formula  symmetry  method  predicted band gap [eV]
Rh2CaO4  No. 227  ML-evGW0  2.9
SrIr2PZn  No. 107  ML-HSE06  0.0
CaSc2Au2Zn2  R-3m  ML-HSE06  0.0
SrK4H6  No. 63  ML-HSE06  4.1